Machine-learning estimates for real and hypothetical materials (not first-principles results):

Within ML-r²SCAN, melilite-type Gd2Be2GeO7 (remark: without LO-TO splitting) is found to have a top optical phonon of 952 cm⁻¹. Within ML-r²SCAN, Ti16O31 (space group C2/m, no. 12) (remark: without LO-TO splitting) is found to have a top optical phonon of 866 cm⁻¹. Tb3Sc3SiB8 (space group Cmcm, no. 63) was studied in ML-r²SCAN (remark: without LO-TO splitting), where its top optical phonon equals 840 cm⁻¹. Y3TlC (space group Pm-3m) was studied in ML-r²SCAN (remark: without LO-TO splitting), where its top optical phonon equals 329 cm⁻¹. Cs3Sb2P2Se10 (space group Immm, no. 71) was studied in ML-r2SCAN+rVV10 (remark: without LO-TO splitting), where its top optical phonon equals 452 cm⁻¹. Within ML-r²SCAN, InHfSbS5 (space group Pnma) (remark: without LO-TO splitting) is found to have a top optical phonon of 372 cm⁻¹. CsPaAs2 (space group P-3m1) was studied in ML-r²SCAN (remark: without LO-TO splitting), where its top optical phonon equals 194 cm⁻¹. Cu2Ti2O5 (space group Cm, no. 8) was studied in ML-r²SCAN (remark: without LO-TO splitting), where its top optical phonon equals 784 cm⁻¹. Within ML-r²SCAN, CaMg2V5N8 (space group P6, no. 168) (remark: without LO-TO splitting) is found to have a top optical phonon of 764 cm⁻¹. Within ML-r²SCAN, Zr9Ti3C11 (space group Cm, no. 8) (remark: without LO-TO splitting) is found to have a top optical phonon of 708 cm⁻¹. Within ML-r2SCAN+U, GaCu5NiO10 (space group C2, no. 5) (remark: without LO-TO splitting) is found to have a top optical phonon of 667 cm⁻¹. dicalcium diarsenate (Ca2As2O7) (space group P-1, no. 2) was studied in ML-r2SCAN+U (remark: without LO-TO splitting), where its top optical phonon equals 919 cm⁻¹. RbPr(SO4)2 (space group P-1, no. 2) was studied in ML-r²SCAN (remark: without LO-TO splitting), where its top optical phonon equals 1228 cm⁻¹. BeSi2Te (space group R3m, no. 160) was studied in ML-r2SCAN+rVV10 (remark: without LO-TO splitting), where its top optical phonon equals 584 cm⁻¹. Within ML-r2SCAN+rVV10, SrMg2Sb2 (space group P-3m1) (remark: without LO-TO splitting) is found to have a top optical phonon of 245 cm⁻¹. Within ML-r2SCAN+U, Y4SbO4I (space group C2/m) (remark: without LO-TO splitting) is found to have a top optical phonon of 546 cm⁻¹. BaGeTeO6 (space group P-31c, no. 163) was studied in ML-r²SCAN (remark: without LO-TO splitting), where its top optical phonon equals 724 cm⁻¹. LaMnAs2 (space group Pbam) was studied in ML-r2SCAN+rVV10 (remark: without LO-TO splitting), where its top optical phonon equals 251 cm⁻¹. Cs4BaTi2Sn8O23 (space group Pbam, no. 55) was studied in ML-r²SCAN (remark: without LO-TO splitting), where its top optical phonon equals 768 cm⁻¹. Within ML-r2SCAN+U, NiSb2F8·6H2O (space group P21/c) (remark: without LO-TO splitting) is found to have a top optical phonon of 3710 cm⁻¹. Within ML-r²SCAN, Rb2Li2Cr3SbTeS9 (space group P-1) (remark: without LO-TO splitting) is found to have a top optical phonon of 390 cm⁻¹. Zr2RhIrGeTe (space group Pmm2, no. 25) was studied in ML-r2SCAN+rVV10 (remark: without LO-TO splitting), where its top optical phonon equals 240 cm⁻¹. Within ML-r2SCAN+U, low-temperature tetragonal Pr2NiO4 (remark: without LO-TO splitting) is found to have a top optical phonon of 695 cm⁻¹. La2KGaS5 (space group Cmc21) was studied in ML-r2SCAN+rVV10 (remark: without LO-TO splitting), where its top optical phonon equals 387 cm⁻¹. NbSbO4 (space group Pna21, no. 33) was studied in ML-r2SCANh (remark: without LO-TO splitting), where its top optical phonon equals 929 cm⁻¹. Within ML-r2SCAN+U, Mg3MnI8 (space group Pnn2, no. 34) (remark: without LO-TO splitting) is found to have a top optical phonon of 255 cm⁻¹. cerium(IV) germanate (CeGeO4) (space group I4/m, no. 87) was studied in ML-r²SCAN (remark: without LO-TO splitting), where its top optical phonon equals 765 cm⁻¹. CsKTe2 (space group P-62m) was studied in ML-r2SCAN+rVV10 (remark: without LO-TO splitting), where its top optical phonon equals 180 cm⁻¹. Mg3Al3In4Sb3S18 (space group P1) was studied in ML-r²SCAN (remark: without LO-TO splitting), where its top optical phonon equals 467 cm⁻¹. Within ML-r2SCAN+rVV10, BiWO2 (space group P-3m1) (remark: without LO-TO splitting) is found to have a top optical phonon of 593 cm⁻¹. Ba3SnS4 (space group R3m, no. 160) was studied in ML-r²SCAN (remark: without LO-TO splitting), where its top optical phonon equals 257 cm⁻¹. Within ML-r²SCAN, molybdenum hemicarbide (Mo2C) (space group P-3m1, no. 164) (remark: without LO-TO splitting) is found to have a top optical phonon of 620 cm⁻¹.